These calculated values have been blurred a little, so none is exact

At the approximate HSE level, a defect pair of magnesium on the gallium site and the hydrogen interstitial in monoclinic Ga2O3 shows an association energy for neutral pair from neutral constituents (isolated defects minus complex) of 3.88 eV.
At the approximate HSE level, Ca on Al's site next to Mg on Al's site in wurtzite AlN (P63mc) shows an association energy for Ca_Al^• + Mg_Al^× ⇌ (Ca_Al-Mg_Al)^• (isolated defects minus complex) of 0.56 eV.
At the approximate r²SCAN level, vacancy-mediated vanadium diffusion on the silver sublattice in Ag shows a migration barrier for 3D diffusion of 1.02 eV.
At the approximate HSE level, antimony interstitial migration in bixbyite Y2O3 (q = -1) shows a migration barrier for 3D diffusion of 1.94 eV.
At the approximate HSE level, a defect pair of magnesium on the silicon site and phosphorus on the silicon site in β-Si3N4 (P63/m) shows an association energy for neutral pair from neutral constituents (isolated defects minus complex) of 4.78 eV.
At the approximate HSE level, a defect pair of aluminum on the gallium site and the gallium vacancy in ZnGaInO4 (P2/m) (an ordered alloy) (remark: the host may rearrange around Al_Ga–v_Ga(0); Al_Ga–v_Ga can rearrange into a lower defect; the host may rearrange around v_Ga(0); v_Ga can rearrange into a lower defect) shows an association energy for Fermi level in the middle of the gap (isolated defects minus complex) of -0.34 eV.
According to approximate HSE, a defect pair of strontium on the hafnium site and titanium on the hafnium site in monoclinic HfO2 has a (3-/2-) CTL above the VBM of 4.39 eV.
At the approximate HSE level, ruthenium interstitial migration in ZnTe (q = 0, unpaired electrons: 2) (remark: The search reached its limit of time before it had tried every likely hop, so a lower path is likelier than usual) shows a migration barrier for 3D diffusion of 0.53 eV.
At the approximate HSE level, Ga on Hf's site next to W on Hf's site in HfZrO4 (Pc) (an ordered alloy) (remark: a level of Ga_Hf–W_Hf may be missing) shows an association energy for Ga_Hf′ + W_Hf^• ⇌ (Ga_Hf-W_Hf)^× (isolated defects minus complex) of 0.21 eV.
At the approximate HSE level, a defect pair of fluorine on the oxygen site and the titanium vacancy in anatase TiO2 (I41/amd) (remark: the host may rearrange around F_O–v_Ti(+1); the host may rearrange around v_Ti(0)) shows an association energy for F_O^• + V_Ti^× ⇌ (F_O-V_Ti)^• (isolated defects minus complex) of 0.12 eV.
At the approximate HSE level, a defect pair of phosphorus on the selenium site and the tungsten vacancy in 2H-WSe2 (remark: P_Se–v_W(0) can rearrange into a lower defect; P_Se–v_W can rearrange into a lower defect) shows an association energy for neutral pair from neutral constituents (isolated defects minus complex) of 0.7 eV.
According to approximate HSE, a defect pair of lanthanum on the zirconium site and scandium on the zirconium site in monoclinic ZrO2 (P21/c) (remark: the host may rearrange around La_Zr–Sc_Zr(0)) has an association energy for La_Zr^× + Sc_Zr^× ⇌ (La_Zr-Sc_Zr)^× (isolated defects minus complex) of 1.27 eV.
According to approximate HSE, a defect pair of carbon on the gallium site and carbon on the gallium site in GaN has an association energy for C_Ga^• + C_Ga^• ⇌ (C_Ga-C_Ga)^•• (isolated defects minus complex) of 0.73 eV.
According to approximate r²SCAN, diffusion of the Fe_In-V_In complex in InP (q = -3, unpaired electrons: 5) has a migration barrier for 3D diffusion of 1.32 eV.
At the approximate HSE level, N on S's site next to Re on W's site in 2H-WS2 (P63/mmc) (remark: the donor level of Re_W is probably too deep) shows an association energy for neutral pair from neutral constituents (isolated defects minus complex) of 1.83 eV.
At the approximate HSE level, a defect pair of niobium on the titanium site and scandium on the titanium site in tetragonal TiSrO3 (I4/mcm) (remark: sensitive to the host's soft mode; the perfect host can distort, which the reference lacks) shows an association energy for Fermi level at the host's own trapped hole's level (isolated defects minus complex) of -0.36 eV.